Machine-learning estimates, not calculations

monoclinic AsS2(100) grown on cubic Mg2Sn(111); ML-estimated r2SCAN+rVV10; interfacial work of separation 0.96 J m-2
β-ZrMo2O8(20-1) grown on orthorhombic BaAu2P4(011); ML-estimated r2SCAN+rVV10; interfacial work of separation 0.84 J m-2